Surrogate-model predictions (not first-principles results):

[ML-r²SCAN] YMgPd5P2 (P4/mmm): G = 56 GPa
[ML-r²SCAN] AlPtAgZn (C2/m): G = 42.1 GPa
[ML-r²SCAN] Al₁₀Fe₅Mo₂Rh₂ (P1̄): G = 85 GPa
[ML-r2SCAN+rVV10] SrBr₂ (R3̄m): G = 6.8 GPa
[ML-r²SCAN] V₃Mo₂Pd (P4/mmm): G = 66 GPa
[ML-r²SCAN] SrCa (Pm3̄m): G = 7.2 GPa
[ML-r²SCAN] Sc3Re2GeB2 (I4cm): G = 85 GPa
[ML-r²SCAN] CaNi₂Al₄ (P3̄1m): G = 54 GPa
[ML-r²SCAN] Ba₃AuIn₂ (C2/c): G = 9.9 GPa
[ML-r²SCAN] La₂₀In₁₁Pt (I4mm): G = 19.8 GPa
[ML-r²SCAN] CaBrF (P4/nmm): G = 18.9 GPa
[ML-r2SCAN+rVV10] Cs2Tl4Si3Se3S6 (P1): G = 6.3 GPa
[ML-r2SCAN+U] K₂CaV₄O₁₂ (P2₁/c): G = 18.2 GPa
[ML-r²SCAN] La₁₈Ta₂Al₃Co₄Sn₆ (Fm3̄m): G = 27.0 GPa
[ML-r²SCAN] NbTiIr₄Mn₂ (P4̄m2): G = 103 GPa
[ML-r²SCAN] ScRh₃Sb (I4mm): G = 60 GPa